{"compound": "Ca3Sb", "space_group": "P42/n", "method": "ML-r²SCAN", "room-temperature resistivity [μΩ cm]": 78}
{"compound": "RhGaTl4Sc5Sr2", "space_group": "C2", "method": "ML-r²SCAN", "room-temperature resistivity [μΩ cm]": 120}
{"compound": "Co2Ga7NbGe3", "space_group": "Fm-3m", "method": "ML-PBEsol", "room-temperature resistivity [μΩ cm]": 78}
{"compound": "SnY5Te4", "space_group": "I4/m", "method": "ML-r²SCAN", "room-temperature resistivity [μΩ cm]": 31.0}
{"compound": "Li2Y10Ti10Mn3Al15", "space_group": "P1", "method": "ML-PBEsol", "room-temperature resistivity [μΩ cm]": 203}
{"compound": "ZrIrIn2", "space_group": "Cmcm", "method": "ML-r²SCAN", "room-temperature resistivity [μΩ cm]": 40.6}
{"compound": "Ru4TbP12", "space_group": "R-3", "method": "ML-r²SCAN", "room-temperature resistivity [μΩ cm]": 195}
{"compound": "TiTe3PPt3Au", "space_group": "R-3m", "method": "ML-PBEsol+SOC", "room-temperature resistivity [μΩ cm]": 60}
{"compound": "Co2Ge3", "space_group": "C2/c", "method": "ML-r²SCAN", "room-temperature resistivity [μΩ cm]": 59}
{"compound": "GaZnMg4", "space_group": "P4/mmm", "method": "ML-r²SCAN", "room-temperature resistivity [μΩ cm]": 9.8}
{"compound": "Cu3Zr2Se3", "space_group": "P21/c", "method": "ML-PBEsol+SOC", "room-temperature resistivity [μΩ cm]": 82}
{"compound": "AgRa", "space_group": "P63/mmc", "method": "ML-PBEsol+SOC", "room-temperature resistivity [μΩ cm]": 36.8}
{"compound": "GaIn2MgHo2", "space_group": "F-43m", "method": "ML-r²SCAN", "room-temperature resistivity [μΩ cm]": 35.8}
{"compound": "Nb3PtCu2Sn3", "space_group": "P-62m", "method": "ML-r²SCAN", "room-temperature resistivity [μΩ cm]": 106}
{"compound": "LaFe2B2W6C5", "space_group": "F-43m", "method": "ML-r²SCAN", "room-temperature resistivity [μΩ cm]": 151}
{"compound": "NpBiO2", "space_group": "R-3m", "method": "ML-PBEsol", "room-temperature resistivity [μΩ cm]": 21.2}
{"compound": "AgTeSeS", "space_group": "Pmn21", "method": "ML-PBEsol+SOC", "room-temperature resistivity [μΩ cm]": 65}
{"compound": "ordered Hf0.5Zr2.5Si2", "space_group": "Amm2", "method": "ML-r²SCAN", "room-temperature resistivity [μΩ cm]": 42.2}
{"compound": "W3Ta", "space_group": "Immm", "method": "ML-PBEsol+SOC", "room-temperature resistivity [μΩ cm]": 4.9}
{"compound": "Y5Ge6", "space_group": "Cmmm", "method": "ML-r²SCAN", "room-temperature resistivity [μΩ cm]": 53}
{"compound": "AgMgSi", "space_group": "P63/mmc", "method": "ML-r²SCAN", "room-temperature resistivity [μΩ cm]": 15.2}
{"compound": "Ta6Mn2P2W", "space_group": "C2/m", "method": "ML-r²SCAN", "room-temperature resistivity [μΩ cm]": 64}
{"compound": "Rh3SnCo21Lu7", "space_group": "P-6c2", "method": "ML-r²SCAN", "room-temperature resistivity [μΩ cm]": 54}
{"compound": "IrZr", "space_group": "Cmcm", "method": "ML-r²SCAN", "room-temperature resistivity [μΩ cm]": 18.4}
{"compound": "Fe2MnB4", "space_group": "Pm", "method": "ML-r²SCAN", "room-temperature resistivity [μΩ cm]": 45.8}
{"compound": "Ti4MgLiN6", "space_group": "Pmmm", "method": "ML-r²SCAN", "room-temperature resistivity [μΩ cm]": 45.6}
{"compound": "BaGe6", "space_group": "R-3m", "method": "ML-r²SCAN", "room-temperature resistivity [μΩ cm]": 48}
{"compound": "NiYSi2", "space_group": "Cmcm", "method": "ML-PBEsol", "room-temperature resistivity [μΩ cm]": 17.3}
{"compound": "BaLaSiPd3Pt", "space_group": "Pnma", "method": "ML-r²SCAN", "room-temperature resistivity [μΩ cm]": 50}
{"compound": "RuWMo2", "space_group": "Fm-3m", "method": "ML-PBEsol+SOC", "room-temperature resistivity [μΩ cm]": 20.3}
{"compound": "HfZr2V3", "space_group": "Amm2", "method": "ML-PBEsol+SOC", "room-temperature resistivity [μΩ cm]": 192}
{"compound": "Ba3Mg7Ta16Pt11Au", "space_group": "P1", "method": "ML-r²SCAN", "room-temperature resistivity [μΩ cm]": 88}